Estimated by a model fitted to DFT

{"formula": "monoclinic HfO2", "sg": "P21/c", "case": "B on Hf's site next to a vacancy of Hf", "xc": "surrogate hybrid DFT (HSE06)", "remark": "shallow levels aren't counted", "ε(5-/3-) − Ev [eV]": 2.39}